formula	symmetry	theory	result
Te$_{4}$S$_{5}$	I4/m	ML-r²SCAN+rVV10, from the Fermi surface	mean plasma frequency 4.51 eV
Ca$_{2}$PtAl$_{3}$	Pmm2	ML-r²SCAN	Drude plasma frequency 4.69 eV
Sc2Rh	I4/mcm	ML-r²SCAN	Drude plasma frequency 2.98 eV
Al$_{6}$CuRe$_{3}$Rh	P3m1	ML-r²SCAN	Drude plasma frequency 3.83 eV